Machine-learning estimates, not calculations

When the Y interstitial adjacent to the Cu interstitial in cubic Y2O3 (Ia-3) is calculated with ML-estimated HSE06, the binding energy (positive if they attract) (Cu_i(-1) + Y_i(+1) → Cu_i–Y_i(0)) is 1.07 eV. We ran surrogate HSE06 on the W-on-Ga substitution as a nearest neighbour of one F atom in place of a host N atom in wurtzite GaN and found that its pair binding energy (F_N(+1) + W_Ga(+1) → F_N–W_Ga(+2)) is 0.54 eV. We ran ML-HSE06 on the 1NN complex of the Si_O substitutional defect with B on the Be sublattice in wurtzite BeO and found that its binding energy (positive if they attract) (B_Be(+1) + Si_O(+4) → B_Be–Si_O(+5)) is 0.29 eV. When B on Si's site next to C on Si's site in β-Si3N4 is calculated with ML-HSE06, the defect-pair binding energy for B_Si(0) + C_Si(0) → B_Si–C_Si(0) is 0.92 eV. We ran estimated HSE06 on Si substituting for In paired with a Fe atom at an interstitial site in CuAu-I ordered InGaAs2 (P-4m2) (an ordered alloy) and found that its complex binding energy, Si_In(+1) + Fe_i(0) → Si_In–Fe_i(+1) is 0.07 eV. When a nearest-neighbor pair of sodium at an aluminum site and chlorine substituting for oxygen in α-Al2O3 (R-3c) is calculated with ML-HSE06 (remark: shallow levels aren't counted), the 0/-1 charge-state transition energy above the VBM is 1.35 eV. When substitutional K on the Ni sublattice diffusing with a Ni vacancy in orthorhombic NiSi is calculated with ML-estimated r2SCAN, the energy barrier for diffusion (excluding formation) is 2.59 eV. We ran estimated HSE06 on cadmium on the silicon site paired with a H_i interstitial in quartz (SiO2) (P3221) (remark: shallow levels aren't counted) and found that its transition level above valence band (+1/0) is 0.79 eV. When vacancy-mediated Bi_C (V_C partner) [0] in SiC (3C) is calculated with surrogate HSE06, the long-range migration barrier is 5.84 eV. When a nearest-neighbor pair of an oxygen interstitial and a Mg_Zn substitution in zinc-blende ZnS (F-43m) is calculated with estimated HSE06, the reaction energy gain for Mg_Zn(0) + O_i(0) → Mg_Zn–O_i(0) is 0.38 eV. When Mo substituting for Ga paired with Sn substituting for Ga in beta-Ga2O3 (C2/m) is calculated with ML-predicted HSE06 (remark: shallow levels aren't counted), the +3/+2 ionization level above the VBM is 1.71 eV. When migration of interstitial gold in AlAs (F-43m) (zinc-blende, charge -1) is calculated with ML-predicted r2SCAN, the migration enthalpy is 0.76 eV. We ran ML-predicted HSE06 on the nearest-neighbour pair of the Ge_Zn substitutional defect and interstitial Cu in cubic ZnSe and found that its binding energy for E_F pinned at the valence band's top is -0.71 eV. We ran ML-HSE06 on one F atom in an interstitial position adjacent to C at a site normally held by O in hexagonal La2O3 (remark: shallow levels aren't counted) and found that its +3/+1 charge-state transition energy above the VBM is 3.03 eV. We ran surrogate HSE06 on Fe on Sc moving with a neighbouring V_Sc in the -3 charge state in Sc2O3 (Ia-3) (bixbyite) and found that its kinetic barrier to long-range diffusion is 2.31 eV. When diffusion of interstitial vanadium in SnO (stannous oxide) (P4/nmm) (tetragonal, neutral charge state) is calculated with ML-estimated DFT-HSE06, the migration barrier is 1.04 eV.